ML-r2SCAN+rVV10 predicts that the (001) surface of Y4TeS2 [Cmcm] has a work function Φ of 3.29 eV.
ML-r2SCAN meta-GGA gives the diamond(001)–Y$_{5}$Si$_{3}$ interface a γ$_{int}$ of 3.45 J m-2.
ML-r2SCAN+rVV10 predicts that Bi$_{2}$CsCdRb(11-1) surface [P2/m] has an E$_{vac}$ − E$_{VBM}$ of 2.84 eV.
ML-r2SCAN meta-GGA gives MoZr$_{2}$CN(311) surface [Pmma] a work function Φ of 3.36 eV.
ML-r2SCAN meta-GGA gives a film of LaTa on HfO$_{2}$ (remark: a learned potential made the glass) an unrelaxed W$_{sep}$ of 2.83 J m-2.
ML-r2SCAN+rVV10 gives In$_{3}$BiS$_{6}$ [P2$_{1}$/m] (T = 300 K) an isotopically pure lattice thermal conductivity of 0.89 W/mK.
ML-r2SCAN+rVV10 predicts that MgAs$_{4}$ [P4$_{1}$2$_{1}$2] has a bulk modulus K of 52 GPa.
ML-HSE06 hybrid DFT gives rubidium thioarsenate(001) surface [Pnma] (from the bulk band edges) an E$_{vac}$ − E$_{VBM}$ of 4.95 eV.
ML-r2SCAN+rVV10 with HSE06 band edges predicts that monolayer SnS2 on Bi(0001) (remark: this method failed a lab check) has an electron barrier height of 0.20 eV.
ML-r2SCAN meta-GGA predicts that AgBaF$_{6}$ [P-1] has a m$_{e}$* of 10.7 mₑ.
ML-r2SCAN meta-GGA gives tetragonal AgBaRbSiTe4 [I-4] a bulk modulus K of 24.4 GPa.
ML-HSE06 hybrid DFT predicts that melt-quenched amorphous Ga$_{2}$AsS$_{7}$ (remark: a learned potential made the glass) has a predicted energy gap excluding band tails of 2.36 eV.
ML-HSE06 hybrid DFT gives MnCaSe$_{2}$ [R-3m] a predicted E$_{gap}$ of 2.80 eV.
ML-r2SCAN meta-GGA gives orthorhombic strontium monouranate an effective mass (holes) of 2.34 mₑ.
ML-r2SCAN+rVV10 with HSE06 band edges gives YOF(0001) covered by Pd$_{5}$B$_{2}$(100) (remark: this method failed a lab check) an electron barrier height of 3.06 eV.
ML-r2SCAN+rVV10 predicts that K3AlV2O8 [P-3m1] has a m$_{e}$* of 5.1 mₑ.
ML-r2SCAN with HSE06's shift predicts that melt-quenched amorphous Al–Hf–W–Ti–O (18.2 at.% Al, 9.8 at.% Hf, 3.9 at.% W, 3.2 at.% Ti and 64.9 at.% O) (remark: a learned potential made the glass; this method failed a lab check) has a predicted Tauc gap of 4.19 eV.
ML-r2SCAN meta-GGA gives the (130) surface of ZnAl2O4 [Cmcm] (from the bulk band edges) an E$_{vac}$ − E$_{VBM}$ of 5.80 eV.
ML-DFT (PBEsol) gives Ca2Zr6N9 [P-31m] a predicted E$_{gap}$ of 0.00 eV.
ML-r2SCAN with HSE06 band edges gives a selenium-on-gallium antisite defect in Ga$_{2}$SiSe [I-42d] (in the growth environment that most promotes this defect) (remark: further charges may be stable) an E$_{form}$ (E$_{F}$ at midgap) of 2.37 eV.
ML-r2SCAN meta-GGA predicts that a film of largely disordered CaMg on HfO$_{2}$, with 7 interfacial O atoms per nm² (remark: a learned potential made the glass) has an unrelaxed W$_{sep}$ of 3.37 J m-2.
ML-r2SCAN meta-GGA predicts that antiperovskite Mg$_{3}$PN (remark: without LO-TO splitting) has a highest-frequency Γ mode without LO–TO splitting of 513 cm⁻¹.
ML-r2SCAN with HSE06 band edges gives the H-terminated diamond(111)–YNi interface (remark: this method failed a lab check) an electron barrier height of 3.34 eV.
ML-r2SCAN+rVV10 predicts that melt-quenched amorphous La–Al–Ba–Ga–O (14.5 at.% La, 13.7 at.% Al, 7.5 at.% Ba, 5.8 at.% Ga and 58.5 at.% O) (remark: a learned potential made the glass) has a gravimetric density of 5.04 g/cm³.
ML-r2SCAN+rVV10 gives amorphous Sb92Mg8 oxynitride with 62% N (remark: a learned potential made the glass) an E of 56 GPa.
ML-r2SCAN meta-GGA predicts that the (100) surface of CaBeSn4Te6 [P-4] (from the bulk band edges) has an E$_{vac}$ − E$_{VBM}$ of 4.58 eV.
ML-HSE06 hybrid DFT predicts that N on O's site in GeSi2O6 [C2/c] (remark: further charges may be stable) has a charge-state transition level (−/0) referenced to the VBM of 3.45 eV.
ML-r2SCAN+rVV10 with HSE06 band edges predicts that As on P's site in Sr3MgP3 [P21/c] (in the growth that favours it most) (remark: further charges may be stable) has an E$_{form}$ (E$_{F}$ at midgap) of 0.06 eV.
ML-r2SCAN meta-GGA predicts that Os$_{3}$ZnAl$_{3}$NaO$_{9}$ [Pm-3n] has a predicted E$_{gap}$ of 1.50 eV.
ML-r2SCAN meta-GGA predicts that the InGaAs$_{2}$(110)–Nb$_{3}$Au interface has a γ$_{int}$ of 0.59 J m-2.
ML-r2SCAN meta-GGA gives Re$_{2}$WHfN$_{6}$ [Amm2] a high-frequency dielectric constant ε$_{∞}$ of 14.2.
ML-r2SCAN meta-GGA gives ZnSe$_{2}$S [P-42$_{1}$m] a direction-averaged phonon thermal conductivity of the isotopically pure crystal at 300 K from the Boltzmann transport equation with r2SCAN of 3.21 W/mK.